ML-DFT (r2SCAN) gives an isolated Cr impurity in Au a heat of solution with respect to the pure elemental solute of -0.25 eV.